Neural-network predictions for real and hypothetical materials

amorphous SiO2/HfO2 with a mixed-oxide dipole layer (75% Yb, 25% Ti) / ML-r2SCAN meta-GGA (remark: a learned potential made the glass; this method failed a lab check; the HfO2 is largely crystalline) / shift in threshold voltage -0.153 V
amorphous SiO2/HfO2 with a mixed-oxide dipole layer (50% Tm, 50% W) / ML-r2SCAN meta-GGA (remark: a learned potential made the glass; this method failed a lab check; the HfO2 is largely crystalline) / shift in threshold voltage -0.120 V
amorphous SiO2/HfO2 with a mixed-oxide dipole layer (50% Li, 50% Sr) / ML-r2SCAN meta-GGA (remark: a learned potential made the glass; this method failed a lab check; the HfO2 is largely crystalline) / shift in threshold voltage -1.048 V
amorphous SiO2/HfO2 with a mixed-oxide dipole layer (75% Lu, 25% Nd) / ML-r2SCAN meta-GGA (remark: a learned potential made the glass; this method failed a lab check; the HfO2 is largely crystalline) / shift in threshold voltage -0.326 V
amorphous SiO2/HfO2 with an oxide layer of 50% B and 50% Mo / ML-r2SCAN meta-GGA (remark: a learned potential made the glass; this method failed a lab check; the HfO2 is largely crystalline) / shift in threshold voltage -0.224 V
amorphous SiO2/HfO2 with a mixed-oxide dipole layer (75% Gd, 25% Li) / ML-r2SCAN meta-GGA (remark: a learned potential made the glass; this method failed a lab check; the HfO2 is largely crystalline) / shift in threshold voltage -0.616 V
amorphous SiO2/HfO2 with a mixed-oxide dipole layer (50% Tb, 50% Mg) / ML-r2SCAN meta-GGA (remark: a learned potential made the glass; this method failed a lab check; the HfO2 is largely crystalline) / shift in threshold voltage -0.387 V
amorphous SiO2/HfO2 with a mixed-oxide dipole layer (50% Ba, 50% Yb) / ML-r2SCAN meta-GGA (remark: a learned potential made the glass; this method failed a lab check; the HfO2 is largely crystalline) / shift in threshold voltage -0.917 V